Properties predicted by machine learning for known or invented materials:

Formula & Space group & Functional & Mean ε2 over 800–2500 nm (interband only, no Drude term) \\
\hline
ZnGeBi2Pd6 & Cmmm & ML-r²SCAN+rVV10 & 44.8 \\
ZrPt3 & Pm-3m & ML-r2SCAN meta-GGA & 12.2 \\
Ti2CoIr & P4/mmm & ML-r2SCAN meta-GGA & 27.9 \\
SrGa3As & Cmcm & ML-r2SCAN meta-GGA & 23.1 \\
Ca2GaSn4 & I4/mmm & ML-r2SCAN meta-GGA & 51.8 \\
PtBe3 & Cmcm & ML-r2SCAN meta-GGA & 25.2 \\
Nb4Ru5Os & P4/mmm & ML-r2SCAN meta-GGA & 45.4 \\
La2Ru2Si2B & C2/m & ML-r2SCAN meta-GGA & 20.6 \\
AgPdAl2 & Amm2 & ML-r2SCAN meta-GGA & 16.8 \\
WNi4Rh4 & Im-3m & ML-r2SCAN meta-GGA & 76.1 \\
Mn3Pd2Ga4 & C2/m & ML-r2SCAN meta-GGA & 37.4 \\
Mg10ZnCuAg4 & Pbam & ML-r2SCAN meta-GGA & 52.0 \\
La8Mg & I4/mmm & ML-r2SCAN meta-GGA & 64.2 \\
V6CN5 & C2/m & ML-r2SCAN meta-GGA & 48.7 \\
BaMg3Pd2 & C2/m & ML-r2SCAN meta-GGA & 44.0 \\
CoPd11Si4 & Pm & ML-r2SCAN meta-GGA & 43.2 \\
Cd2Cu4Mo & P4/mmm & ML-r2SCAN meta-GGA & 36.9 \\
Rh2Pt5 & C2/m & ML-r2SCAN meta-GGA & 68.7 \\
SrZnBi2 & P4/nmm & ML-r²SCAN+rVV10 & 6.4 \\
BaAgAu2 & P63/mmc & ML-r2SCAN meta-GGA & 26.1 \\
CoPtGa4 & Pmc21 & ML-r2SCAN meta-GGA & 30.9 \\
Ti3As2Zn & P-3m1 & ML-r2SCAN meta-GGA & 37.1 \\
Ba2Pd3Sb & R-3m & ML-r2SCAN meta-GGA & 20.5 \\
Ca3Y2ZrAs6 & C2/m & ML-r2SCAN meta-GGA & 12.1 \\